Estimates, from a fitted model

For each compound: ML-estimated Debye temperature θ_D [K]; ML-estimated highest phonon frequency [cm⁻¹]; ML-estimated formation energy [eV/atom]; ML-estimated hardness [GPa]
Mo5Ga3 [I4/mcm] is 430, 320, -0.15, 8.3
Re0.6Ni0.4 [Im-3m] is 417, 260, -0.06, 7.7
BaNiO4Y is 374, 640, -2.72, 8.1
MgPdBa is 173, 230, -0.52, 2.13
AgNiSb is 245, 210, -0.13, 2.96
Zn2Na3SbO6 is 477, 610, -1.87, 3.50
Ni4Ga12Ba is 329, 270, -0.38, 5.7
NbAl0.9Ni2O0.1 is 281, 330, -0.48, 6.4